- K2RuONI5 (space group Pnma, orthorhombic): ML-HSE06 hybrid DFT estimated band gap 2.3 eV
- KLi3La8Al4S20 (space group P1, triclinic): ML-HSE06 hybrid DFT estimated band gap 3.0 eV
- CsInSe2 (space group P1, triclinic): ML-HSE06 hybrid DFT estimated band gap 2.8 eV
- Ba4OSe3 (space group Pmm2, orthorhombic): ML-HSE06 hybrid DFT estimated band gap 2.8 eV
- NaTe(PO4)2 (space group R-3): ML-HSE06 hybrid DFT estimated band gap 1.2 eV
- Sb2SnTe4 (space group R-3m, rhombohedral): ML-HSE06+D3 estimated band gap 0.3 eV
- Li2YTe3 (space group P-1): ML-HSE06 hybrid DFT estimated band gap 1.2 eV
- C6H6NO6P (space group P-1): ML-HSE06 hybrid DFT estimated band gap 3.8 eV
- Y2SnS4 (space group P21/m): ML-HSE06 hybrid DFT estimated band gap 1.5 eV
- Cu4TiTe4 (space group I-42m, tetragonal): ML-HSE06 hybrid DFT estimated band gap 1.6 eV
- AgCoF6 (space group P-1, triclinic): ML-HSE06 hybrid DFT estimated band gap 2.4 eV
- Ca2TlZnAuS5 (space group P-1): an ML model of an optimally tuned hybrid with spin-orbit coupling estimated band gap 2.2 eV